Neural-network predictions for real and hypothetical materials (not simulated directly):

When tetragonal AlZrPO₆(1 1 0) in P4₂nm, #102 (from the bulk band edges) is calculated with ML-DFT-r2SCAN, the IP is 7.6 eV. We ran ML-DFT-r2SCAN on triclinic Mg₈PbGe₇As₁₂P₄(0 1 2̄) in P1, #1 (from the bulk band edges) and found that its IP is 5.2 eV.